Machine-learning estimates, not calculations

Q: What does ML-predicted r2SCAN+rVV10 give for rhombohedral RbHoS2(10-11) covered by orthorhombic CrB(111) (remark: this method failed a lab check: work of separation)?
A: The work of separation is 0.87 J/m².

Task: estimate the ML-predicted r2SCAN+rVV10 result for Fm-3m Ag(100) on Fm-3m TaC(100).
Answer: work of separation 1.71 J/m²

Q: What does ML-predicted r2SCAN+rVV10 give for tetragonal Ta2B(211) covered by orthorhombic PtGe2(110)?
A: The work of separation is 3.02 J/m².

Q: What does ML-predicted r2SCAN+rVV10 give for orthorhombic P(010) covered by stannite Cu2CdSnTe4(001)?
A: The work of separation is 0.35 J/m².

Task: estimate the ML-predicted r2SCAN+rVV10 result for orthorhombic ScSi(001) covered by NaTl-type LiGa(110).
Answer: work of separation 1.57 J/m²

Task: estimate the ML-predicted r2SCAN+rVV10 result for Ag(001) on a S-terminated Ti2SC(0001) substrate (remark: this method has passed no lab check, and failed one on pairs that react).
Answer: work of separation 1.63 J/m²

Task: estimate the ML-predicted r2SCAN+rVV10 result for tetragonal Hf5Te4(100) covered by bcc W(111).
Answer: work of separation 2.79 J/m²

Q: What does ML-predicted r2SCAN+rVV10 give for orthorhombic SrHfO3(101) covered by rhombohedral CuAlO2(01-12)?
A: The work of separation is 1.83 J/m².

Task: estimate the ML-predicted r2SCAN+rVV10 result for I4/mmm Mn2Au(001) on Fm-3m ThP(100).
Answer: work of separation 2.15 J/m²

Q: What does ML-predicted r2SCAN+rVV10 give for hexagonal Li3P(10-10) covered by MoSi2-type TaNi2(110) (remark: this method failed a lab check: work of separation)?
A: The work of separation is 2.09 J/m².

Q: What does ML-predicted r2SCAN+rVV10 give for Fm-3m Al(100) on Pm-3m NdHg(110)?
A: The work of separation is 1.92 J/m².

Q: What does ML-predicted r2SCAN+rVV10 give for hexagonal LaCu2(10-11) covered by monoclinic Nb2Se(001)?
A: The work of separation is 1.57 J/m².

Q: What does ML-predicted r2SCAN+rVV10 give for tetragonal Ca3BN3(110) covered by orthorhombic ZnSiN2(010)?
A: The work of separation is 1.9 J/m².

Q: What does ML-predicted r2SCAN+rVV10 give for cubic Ir(110) covered by hexagonal Ru7B3(0001)?
A: The work of separation is 4.85 J/m².

Q: What does ML-predicted r2SCAN+rVV10 give for half-Heusler NbFeSb(100) covered by tetragonal WO3(001)?
A: The work of separation is 1.3 J/m².

Q: What does ML-predicted r2SCAN+rVV10 give for half-Heusler ThNiSn(110) covered by cubic SrTiO3(110)?
A: The work of separation is 1.76 J/m².